Estimates, from a fitted model

# ML-estimated band gap E_g [electron volts]; ML-estimated Debye temperature θ_D [kelvin]; ML-estimated shear modulus [GPa]; ML-estimated energy of formation [eV per atom]; ML-estimated polycrystalline Young's modulus [GPa]
Ba$_3$Ta$_6$Si$_{0.8}$Ge$_{3.2}$O$_{26}$: 4.19, 403, 66, -2.89, 166
Se$_3$AgCuP: 1.50, 190, 16.5, -0.18, 44.6
Cu$_{1.96}$Zn$_{0.99}$Sn$_{0.28}$Ge$_{0.518}$Si$_{0.222}$Se$_4$: 1.36, 261, 27.3, -0.46, 71
Ag$_2$Ca$_3$Si$_2$S$_8$: 3.20, 300, 24.4, -1.39, 63
InCl$_3$: 5.10, 166, 7.8, -1.40, 20.0
Rb$_2$SI$_6$: 1.51, 113, 6.4, -0.68, 16.2
ZrAgRbSe$_3$: 1.16, 179, 17.5, -1.22, 44.9
MnSiNiO4: 4.32, 567, 64, -2.33, 162